compound  space group  case  theory  remark  result
FeCo2B4 (107) surface  Immm, orthorhombic  -  ML-r2SCAN meta-GGA  -  r²SCAN adsorption energy of O -0.68 eV
Zn2Sc2O5  Pnma, orthorhombic  -  ML-r2SCAN meta-GGA  -  B_0 154 GPa
Zr7B8N3 (10-14) surface  R3m, rhombohedral  -  ML-r2SCAN meta-GGA  -  work function 3.48 eV
titanyl nitrate (010) surface  Fdd2, orthorhombic  -  ML-r2SCAN+U+rVV10  -  valence band maximum below the vacuum level 8.66 eV
Bi2Se (10-10) surface  P63/mmc, hexagonal  -  ML-r2SCAN meta-GGA  -  surface energy σ 0.34 J m-2
RhIrAgCu  F-43m, cubic  -  ML-r2SCAN meta-GGA  -  estimated electronic band gap 0.00 eV
NaPbB5O9  P21/c, monoclinic  nitrogen incorporated on the oxygen sublattice  ML-HSE06 hybrid DFT  further charges may be stable  acceptor ionization energy (0/-1) 1.56 eV
AgZn3F8  Cm, monoclinic  -  ML-r2SCAN meta-GGA  -  electron effective mass m* 9.7 mₑ
LuNaO3  Pnma, orthorhombic  neutral missing oxygen atom, O-rich chemical potentials  ML-r2SCAN meta-GGA  -  formation energy E_f 0.86 eV
YMg3Pt12  Cm, monoclinic  -  ML-r2SCAN meta-GGA  -  B_0 197 GPa
Si0.5Ge0.5/Si0.8125Ge0.1875 on Si(110)  -  -  ML-HSE06 + SOC  this method failed a lab check  valence band lineup (Si0.5Ge0.5 measured from Si0.8125Ge0.1875) 0.34 eV
Cu2MgGeTe4  I-42m, tetragonal  -  ML-r2SCAN+rVV10  -  direction-averaged coefficient of linear thermal expansion (CLTE) at 300 K 8.5 10⁻⁶/K
glassy Si0.88Al0.12O1.316N0.416  -  -  ML-HSE06 hybrid DFT  a learned potential made the glass  estimated electronic band gap taking tail states into account 4.98 eV
SiTe4O4F20 (121) surface  I-4, tetragonal  -  ML-r2SCAN+rVV10  -  surface energy σ 0.11 J m-2
Ti4Au5C3  P63/mmc  (20-21) surface  ML-r2SCAN+rVV10  -  work function 4.45 eV
CsUV3O11  P21/c, monoclinic  -  ML-r2SCAN+rVV10  -  electron effective mass m* 13.1 mₑ